A fitted model's guesses for real and hypothetical materials (not first-principles results):

an ML model of a dielectric-dependent hybrid + SOC gives La0.5Bi0.5Al0.25Sc0.75O3/La0.5Y0.5ScO3, strained to NaTa0.25Sb0.75O3 (001) (remark: this method failed a lab check) an electron barrier from the first layer into the second of 1.89 eV.